Values estimated by a neural network for real and hypothetical materials (not simulated directly)

[ML-r²SCAN+rVV10 with HSE06 band edges] TiAl (101) on a KMgF3 (110) substrate: Schottky barrier Φ_n = 2.70 eV